{"compound": "triclinic C22H32S4", "space_group": "P-1, No. 2", "method": "ML-r2SCAN meta-GGA", "electron effective mass [m0]": 3.7}
{"compound": "orthorhombic Ca2PbBr6", "space_group": "Immm, No. 71", "method": "ML-r2SCAN+rVV10", "electron effective mass [m0]": 0.82}
{"compound": "tetragonal Ca3Al2O6", "space_group": "I4/mmm, No. 139", "method": "ML-r2SCAN+rVV10", "electron effective mass [m0]": 0.72}
{"compound": "trigonal CaHfCl6", "space_group": "P-31c, No. 163", "method": "ML-r2SCAN+rVV10", "electron effective mass [m0]": 5.7}